ML-r2SCAN meta-GGA gives a film of W3Sb on a-HfO2 (remark: a learned potential made the glass) an unrelaxed Wad of 0.48 J m⁻².

ML-r2SCAN+rVV10 gives amorphous (ZnO)0.5(SnO2)0.4(ZrO2)0.1 (remark: a learned potential made the glass) a Young's modulus of elasticity of 116 GPa.

ML-r2SCAN meta-GGA predicts that a neutral O monovacancy (V_O) in Sr3TaNbO7 (I4mm) (O-rich regime) has an E_f of 6.06 eV.

ML-RPBE predicts that the (121) surface of CoO4 (I4/m) has a RPBE-calculated adsorption energy E_ads for CO of -0.31 eV.

ML-r2SCAN meta-GGA predicts that a film of Sb3Ag on a-HfO2 (remark: a learned potential made the glass; this method failed a lab check) has an effective gate work function φm,eff of 4.56 eV.

ML-r2SCAN meta-GGA gives Li2Cd5Fe6As7 (P-42m) a modulus of rigidity of 30.0 GPa.

ML-HSE06 + spin-orbit coupling predicts that InAs0.5625P0.3125Sb0.125/Al0.0625Ga0.9375Sb on InAs(001) (remark: this method failed a lab check) has a conduction band offset (Al0.0625Ga0.9375Sb relative to InAs0.5625P0.3125Sb0.125) of 0.80 eV.

ML-r2SCAN meta-GGA gives MgTh2CN2 (P63/mmc) a formation energy of -1.08 eV/atom.

ML-r2SCAN meta-GGA gives SrZnBe2F8 (C2/m) a predicted band gap of 6.71 eV.

ML-r2SCAN meta-GGA predicts that the (100) surface of Co7MgPd8Te16 (I-4) has an E_surf of 0.44 J m⁻².

ML-r2SCAN meta-GGA gives amorphous (HfO2)0.624(La2O3)0.156(SrO)0.22 (remark: a learned potential made the glass) a static dielectric constant ε0 of 19.1.

ML-HSE06 + spin-orbit coupling predicts that AlAs0.25Sb0.75/Al0.75Ga0.25As on GaAs(001) (remark: this method failed a lab check) has a conduction band offset (Al0.75Ga0.25As relative to AlAs0.25Sb0.75) of 0.26 eV.

ML-r2SCAN meta-GGA predicts that amorphous SiO2/HfO2 with a mixed-oxide dipole layer (50% Lu, 50% Ra) (remark: a learned potential made the glass; this method failed a lab check; the HfO2 is largely crystalline) has a Vth change of -0.687 V.

an ML model of the study of a defect (r2SCAN, against HSE06's band edges) gives Ti on Nb's site in GeNb2O6 (C2/c) (remark: further charges may be stable) a defect formation energy at mid-gap under the most favorable growth conditions of 0.11 eV.

ML-HSE06 hybrid DFT predicts that Li2GeF6 (P-31m) has a predicted band gap of 9.03 eV.

ML-r2SCAN+rVV10 predicts that the (130) surface of Rb2GeN2 (Ibam) has an E_surf of 0.40 J m⁻².